Estimates for ideal, clean interfaces

[ML-predicted r2SCAN+rVV10] BaMoO3(110) grown on PbSe(100) (remark: this method failed a lab check: work of separation): W_sep = 0.82 J/m^2
[ML-predicted r2SCAN+rVV10] PtSb(10-11) grown on ScTe(10-10): W_sep = 1.14 J/m^2
[ML-predicted r2SCAN+rVV10] P63/mmc C(0001) on P63mc PbI2(0001) (remark: this method failed a lab check: work of separation): W_sep = 0.21 J/m^2
[ML-predicted r2SCAN+rVV10] Pm-3m YPt3(110) on P-3m1 PdTe2(0001): W_sep = 2.35 J/m^2
[ML-predicted r2SCAN+rVV10] SrSn(010) grown on LaCu2(0001): W_sep = 1.4 J/m^2
[ML-predicted r2SCAN+rVV10] PtCoO2(0001) grown on MoSe2(0001) (remark: this method failed a lab check: work of separation): W_sep = 2.38 J/m^2
[ML-predicted r2SCAN+rVV10] PtGe(001) grown on cubic ZnS(100) (remark: this method failed a lab check: work of separation): W_sep = 0.94 J/m^2
[ML-predicted r2SCAN+rVV10] Fm-3m La(110) on R-3m CdCN2(11-20) (remark: this method failed a lab check: work of separation): W_sep = 1.74 J/m^2
[ML-predicted r2SCAN+rVV10] Nb4N5(001) grown on TiSi(210): W_sep = 1.99 J/m^2
[ML-predicted r2SCAN+rVV10] SrSn(111) grown on ZrPtGe(100): W_sep = 1.92 J/m^2
[ML-predicted r2SCAN+rVV10] cubic C(100) grown on SrMg2Sb2(10-11): W_sep = 1.42 J/m^2
[ML-predicted r2SCAN+rVV10] Ca2Sn(001) grown on InTaO4(110): W_sep = 2.4 J/m^2
[ML-predicted r2SCAN+rVV10] Pm-3m LaSn3(100) on P4/mmm TiAl(001): W_sep = 3.24 J/m^2
[ML-predicted r2SCAN+rVV10] P63/mmc InGaO3(11-20) on Pbam PbZrO3(001): W_sep = 1.99 J/m^2
[ML-predicted r2SCAN+rVV10] NbB2(10-11) grown on ZrSi2(001): W_sep = 2.59 J/m^2
[ML-predicted r2SCAN+rVV10] Ta(100) grown on ZrGe2(021): W_sep = 3.79 J/m^2
[ML-predicted r2SCAN+rVV10] cubic CdS(110) grown on Na2S(111): W_sep = 0.44 J/m^2
[ML-predicted r2SCAN+rVV10] GaF3(0001) grown on MoSe2(0001): W_sep = 0.26 J/m^2
[ML-predicted r2SCAN+rVV10] Pm-3m SrTiO3(110) on Pnnm PtO2(100): W_sep = 2.11 J/m^2
[ML-predicted r2SCAN+rVV10] 1T'-MoTe2(001) grown on TiRu(110): W_sep = 1.89 J/m^2
[ML-predicted r2SCAN+rVV10] Pb(100) grown on ZnSe(110) (remark: this method failed a lab check: work of separation): W_sep = 0.38 J/m^2
[ML-predicted r2SCAN+rVV10] interface between Ru(0001) and HfSi2(101) (remark: this method has passed no lab check, and failed one on pairs that react): W_sep = 4.31 J/m^2
[ML-predicted r2SCAN+rVV10] MgAs4(101) grown on Si3Ge(110) [diamond structure (100)]: W_sep = 1.36 J/m^2
[ML-predicted r2SCAN+rVV10] PrMg(100) grown on Cu3TaSe4(110) (remark: this method failed a lab check: work of separation): W_sep = 2.07 J/m^2